Estimated by a model fitted to DFT

formula, theory, remark, work of separation [J/m²]
hexagonal WC (10-10)/cubic GaSb (111)B, ML-r2SCAN+rVV10, this method failed a lab check: work of separation, 1.65
C2/m CuNbO3(110) on Fm-3m SnTe(110), ML-r2SCAN+rVV10, -, 0.57
P6/mmm YSi2(11-20) on Pa-3 PtP2(100), ML-r2SCAN+rVV10, this method failed a lab check: work of separation, 1.64
orthorhombic Pd3Te2 (010)/tetragonal LaOF (001), ML-r2SCAN+rVV10, this method failed a lab check: work of separation, 0.6
rhombohedral Bi4Se3 (0001)/α-W (111), ML-r2SCAN+rVV10, -, 2.19
R-3m Pt3Te4(0001) on I222 Ag2BaSnSe4(010), ML-r2SCAN+rVV10, this method failed a lab check: work of separation, 0.32
tetragonal Y2BiO2 (101)/anti-ThCr2Si2-type Gd2BiO2 (103), ML-r2SCAN+rVV10, -, 1.29
Fd-3m YIr2(111) on Pmmn Cu3Al(100), ML-r2SCAN+rVV10, -, 3.42
hexagonal La10Si8O3 (10-10)/hexagonal Hf (0001), ML-r2SCAN+rVV10, -, 2.69
α-Al (111)/B1 KI (100), ML-r2SCAN+rVV10, this method failed a lab check: work of separation, 0.27
tetragonal BiOCl (001)/cubic MgAl2O4 (100), ML-r2SCAN+rVV10, -, 1.08
tetragonal AlInAs2 (100) [zincblende (110)]/rhombohedral NaHF2 (01-12), ML-r2SCAN+rVV10, -, 0.7
I4/mcm CuAl2(110) on P21 AsS2(100), ML-r2SCAN+rVV10, this method failed a lab check: work of separation, 1.28
B2 HoRh (100)/hexagonal InGaO3 (10-12), ML-r2SCAN+rVV10, this method failed a lab check: work of separation, 3.77
fcc Cu (100)/cubic ZrRh3 (100), ML-r2SCAN+rVV10, -, 3.83
cubic Fe4N (110)/rhombohedral RbLaSe2 (10-14), ML-r2SCAN+rVV10, this method failed a lab check: work of separation, 1.09
hexagonal WC (10-10)/hexagonal KSnAs (10-10), ML-r2SCAN+rVV10, this method failed a lab check: work of separation, 1.47
hexagonal Y5Ge3 (10-10)/B2 TiRe (110), ML-r2SCAN+rVV10, -, 3.73
orthorhombic Ta3N5 (001)/orthorhombic TlF (100), ML-r2SCAN+rVV10, -, 0.64
tetragonal ScVO4 (110)/hexagonal ZnO (11-20), ML-r2SCAN+rVV10, -, 0.74
tetragonal MgSiAs2 (100)/cubic ZnS (110), ML-r2SCAN+rVV10, -, 0.7
orthorhombic HfTe5 (010)/α-Mg3Sb2 (0001), ML-r2SCAN+rVV10, this method failed a lab check: work of separation, 0.4
hexagonal LaGa2 (10-11)/tetragonal FePd (001), ML-r2SCAN+rVV10, -, 2.88
triclinic HfZrO4 (001) [baddeleyite (001)]/cubic SrO (100), ML-r2SCAN+rVV10, -, 1.58